elemental magnesium (Mg) in P63/mmc, #194, isolated Cr solute atom by ML-r²SCAN => impurity solution energy relative to its pure element 0.79 eV
YbCoClOF2 in P21/m, #11, at 300 K by ML-r²SCAN+U => k_L (no isotope scattering) 2.81 W/m-K
PdMgIn in P-62m, (20-21) surface by ML-r²SCAN => surface energy per unit area 0.95 J/m^2
CdZn2F6 in Pnma, #62 by ML-r²SCAN => hole effective mass m_p* 6.1 m0